According to ML-r2SCAN+rVV10 with HSE06 band edges, Fm-3m ZrN(100) on P42/mnm RuIn3(001) (remark: this method failed a lab check) has an electron injection barrier of 0.3 eV.

According to ML-r2SCAN, the tetragonal GaTi2(101) surface (space group I4/mmm) has an electron work function of 3.7 eV.

According to ML-r2SCAN, tetragonal MgPtRhTi (space group I-4m2) has a plasma energy ħω_p of 4.4 eV.

According to ML-r2SCAN, the P–Pt exchange defect in tetragonal PPt3S4 (space group I-42m) (charge: 0) has an antisite pair formation energy (nearby sites) of 1.5 eV.

At the ML-r2SCAN+rVV10 level, K18Cd3Bi4As6Se9 (space group P-1) (at 300 K) shows a κL (isotopically pure) of 0.5 W/(m K).

At the ML-HSE06 level, glassy (La2O3)0.496(Al2O3)0.214(SiO2)0.291 (remark: a learned potential made the glass) shows a predicted bandgap energy with band tails included of 5.3 eV.

According to ML-RPBE, the hexagonal Al3Ta4(20-21) surface (space group P6/mmm) has a RPBE Ead(OH) of -1.6 eV.

At the ML-r2SCAN+rVV10 with HSE06 band edges level, cubic CdTe(110)/orthorhombic Sr2Ta2O7(010), fit 2 shows a hole barrier from CdTe into Sr2Ta2O7 of 2.3 eV.

According to ML-r2SCAN, the cubic Co2TiV5W2(111) surface (space group Fm-3m) has a surface formation energy of 2.9 J m⁻².

According to ML-r2SCAN with HSE06 band edges, the Fe self-interstitial (Fe_i) in DyFeO3 orthoferrite (growth conditions giving the lowest defect formation energy) (remark: further charges may be stable) has a defect formation energy at mid-gap of 2.5 eV.

According to ML-r2SCAN+rVV10 with HSE06 band edges, Na at an interstitial site (Na_i) in orthorhombic In2P4Sr3 (space group Pnnm) (growth conditions giving the lowest defect formation energy) (remark: further charges may be stable) has a defect formation energy at mid-gap of 0.8 eV.

According to ML-r2SCAN+rVV10 with HSE06 band edges, tetragonal SnO2(110)/orthorhombic BaTiO3(100) has a hole barrier from SnO2 into BaTiO3 of -0.6 eV.